Task: estimate the ML-r²SCAN result for Ca1 Cu1 Ru1 Si2 in I4̄m2.
Answer: cohesive energy of the solid 4.84 eV/atom

Task: estimate the ML-DD-r²SCANH with spin-orbit coupling result for Ge1 Hg1 Na2 Se4 in I4̄2m.
Answer: difference between the lowest direct and fundamental band gaps (E_dir − E_g) in DD-r2SCANH 0.020 eV

Q: What does ML-r²SCAN+rVV10 give for the Mg (0001)/MoN-terminated δ-MoN-type MoN (112̄0) interface (remark: this method failed a lab check)?
A: The work of adhesion (lesser of the work of separation and twice the metal surface energy) is 1.34 J/m².

Q: What does ML-r²SCAN give for Ag2 Br4 Zn1 in P1̄?
A: The cohesive energy of the solid is 2.46 eV/atom.

Q: What does ML-r²SCAN give for Sc4Au in I4/mmm?
A: The reflectance at 650 nm is 50.4 %.

Task: estimate the ML-r²SCAN result for MgZr3Ti6Zn2N3 in Amm2.
Answer: reflectance at the local minimum of the reflection spectrum 48.2 %

Task: estimate the ML-r²SCAN+rVV10 result for Br4 Cl2 H27 I3 O18 Sb6 in P1̄.
Answer: v_l 2.94 km/s

Task: estimate the ML-r²SCAN with HSE06 band edges result for a F_Se center in Cu1 La1 Se2 in P2₁/c (under the most favorable growth conditions for the defect) (remark: further charges may be stable).
Answer: formation energy in the 0 charge state with the Fermi level at the valence band maximum 2.49 eV

Q: What does ML-HSE06 give for Cs4 Mo1 O32 Se7 Tb4 in Amm2 (remark: 4f levels left out)?
A: The predicted smallest valence-to-conduction band separation at the same k-point is 4.63 eV.

Task: estimate the ML-r²SCAN result for LiVBi4Ir2O12 in P21/c.
Answer: cohesive energy of the solid 4.60 eV/atom

Q: What does ML-r²SCAN give for ordered Sr₀.₅Ca₁.₅TeO in P1̄ (T/K = 300)?
A: The heat-capacity-weighted anharmonic phonon linewidth as a percentage of frequency is 2.36.

Task: estimate the ML-r²SCAN result for K3Sc3CeS8 in R-3m.
Answer: m_h* (∥ c) 9.9 m_0